Surrogate-model predictions for materials that may not exist

[ML-DFT-PBEsol] scandium vanadium gallium carbide Sc₂VGaC (space group P4/mmm, No. 123): shear modulus μ = 93 GPa
[ML-hybrid DFT (HSE06)] Ge₂H₂S₃ (space group P4̄2₁c, No. 114): estimated energy band gap = 3.6 eV
[ML-PBEsol + spin-orbit coupling] lanthanum iridium germanide LaIr₂Ge₂ (space group I4/mmm, No. 139): resistivity ρ at 300 K = 26 micro-ohm cm
[ML-r2SCAN+rVV10] film of cubic LuPd (110) on fcc Au (100) (remark: this method failed a lab check): W_sep = 3.1 J/m2